Ba₀.₅Sr₀.₅TiO₃–YSc₀.₅In₀.₅O₃ heterointerface grown on AgTaO₃(001)
functional: an ML model of a dielectric-dependent hybrid + spin-orbit coupling
remark: this method failed a lab check
barrier height for holes going from Ba₀.₅Sr₀.₅TiO₃ to YSc₀.₅In₀.₅O₃: 0.44 eV